Estimates, from a fitted model

# ML-estimated Young's modulus E [gigapascals]; ML-estimated formation energy [eV/atom]; ML-estimated volume per atom [Å³]; ML-estimated thermal conductivity [W m⁻¹ K⁻¹]; ML-estimated highest Γ-point phonon frequency [cm⁻¹]
indium gallium nitride In₀.₉₂Ga₀.₀₈N, 152, -0.13, 15.07, 35.6, 622
HfTaCaMnLuN5, 301, -1.57, 11.84, 5.5, 701
Mn₂MoAl₄ intermetallic, 199, -0.28, 14.33, 11.4, 399
LaHO₂, 91, -2.81, 13.00, 4.01, 2568
CaZr4Cu3O12 (Im-3), 235, -2.85, 11.25, 2.98, 739
Fe₃.₈Ge₀.₂N₀.₉₅, 149, -0.06, 10.92, 7.9, 616
NbAs₀.₀₁₉₆N₀.₉₆₀₄, 389, -1.13, 10.60, 53, 571
Si0.9Ge0.1C1.017B0.015 (P63mc), 409, -0.30, 10.58, 91, 932
Co₃.₈C₀.₂N₀.₉₅, 202, 0.05, 10.07, 7.6, 695
cobaltic oxide (I2₁3), 275, -1.26, 9.05, 15.0, 684
Nb₄.₆₉Co₈.₃₁ intermetallic, 277, -0.18, 13.01, 15.4, 345
holmium cobalt germanide Ho₂CoGe₂, 151, -0.81, 19.41, 2.13, 255
HfPd1.009Br0.2Sn0.8, 128, -0.78, 19.16, 5.6, 215
zirconium boride Zr₃B₂, 221, -0.68, 15.38, 23.5, 661
Co₃.₈Ge₀.₂N₀.₉₅, 201, -0.01, 10.35, 7.2, 584
Ba₀.₈Ca₀.₂Bi₂ intermetallic, 45.0, -0.72, 35.2, 6.0, 134